## Li2VO2(PO4) (Pna21), at 300 K
ML-r2SCAN meta-GGA results
frequency ω at which the normalized cumulative κ_L reaches 50%: 64.6 cm⁻¹